Every entry in this file is a machine-learned estimate of what the listed functional would return, not a calculated or measured result. Some random noise has been added.

If surrogate hybrid DFT (HSE06) is used for the (Ta_Ge–Se_Ge) defect complex in Ge, the resulting complex binding energy for neutral pair from neutral constituents (> 0 is attractive) is 1.8 eV.
Modelling the La_Si-Pt_Si associate in diamond cubic Si (Fd-3m) with surrogate hybrid DFT (HSE06), one finds that the pair binding energy (neutral defects, isolated defects minus complex) is 1.6 eV.
Density functional theory with surrogate hybrid DFT (HSE06) puts the total binding energy (neutral cluster relative to all its separate neutral parts, positive if bound) for the vacancy-dopant cluster Te2SeV in diamond cubic Si (Fd-3m) at 8.0 eV.
Note that the surrogate hybrid DFT (HSE06) attachment energy (one extra neutral interstitial joining a neutral cluster, positive if bound) for Ge containing a single S interstitial attached to the vacancy-dopant cluster N4V is 1.90 eV.
